Every entry in this file is a machine-learned estimate of what the listed functional would return, not a calculated or measured result. Some random noise has been added.

For the segregation energy (minimum dopant energy over interface sites minus its energy within the semiconductor) for Ga substituting for Si in the interfacial region of PtIn2 (relaxed from COD 9009697)/Si(111) (remark: an idealized interface), the surrogate r2SCAN value is -0.8 eV.
The surrogate r2SCAN result for the relaxed work of adhesion of the In(101)/HfO2(100) (polar orthorhombic hafnia structure) interface after the addition of B at 0.75 monolayer coverage (remark: not checked against measurements) is 0.41 J/m².
The short answer is that the surrogate r2SCAN interfacial segregation energy (energy at the preferred interface site, taking the semiconductor interior as zero) for Te at a site normally held by Si at the interface between CuSe2 and Si(001) (remark: an idealized interface) is -1.21 eV.
Applied to Re at a site normally held by Zr next to the Na-on-Zr substitution in zircon, ZrSiO4, surrogate HSE06 gives the pair binding strength (energy by which the neutral pair lies below its separate neutral constituents) as 3.8 eV.
If surrogate HSE06 is used for the Li_B substitutional defect and a vacancy on the N sublattice side by side in bulk hexagonal BN, the resulting defect-pair binding energy (all species neutral, positive for attraction) is about 6.57 eV.
The surrogate HSE06 pair binding energy (neutral charge states, negative if unbound) for SiGe (F-43m) containing a single Ru atom replacing Ge and Br at a site normally held by Si as nearest neighbours is 1.8 eV.
The surrogate HSE06 value of the pair binding energy for Mn at a site normally held by In and a single Se atom replacing As side by side in InGaAs2 (P-4m2) (remark: all defects neutral) is about 0.2 eV.
For Ge containing an extra Ta atom between lattice sites attached to the Bi2V cluster, surrogate HSE06 gives the capture energy (drop in energy on adding one neutral interstitial to the neutral cluster) as about 2.1 eV.
Our surrogate HSE06 estimate of the binding energy (energy released when two neutral defects form a neutral pair) for W at a site normally held by B and a vacancy left by a missing B atom side by side in BN (F-43m) is about 4.31 eV.
With exchange and correlation described by surrogate HSE06, the binding energy (neutral pair relative to its separate neutral parts, positive if bound) for the Ba_Y substitutional defect directly beside one Au atom in place of a host Y atom in Y2O3 (Ia-3) is 0.6 eV.
Surrogate HSE06 predicts the defect-pair binding energy (all species neutral, positive for attraction) for an extra O atom between lattice sites and Te at a site normally held by Si side by side in Si to be 1.0 eV.
According to surrogate HSE06, the pairwise binding energy for θ-Al2O3 with substitutional Si on the O site sitting right next to an extra Al atom between lattice sites (remark: all defects neutral) equals 3.4 eV.
With exchange and correlation described by surrogate HSE06, the binding energy (neutral pair relative to its separate neutral parts, positive if bound) for F at an interstitial site and a single Mn interstitial side by side in bulk hexagonal BN is 3.9 eV.
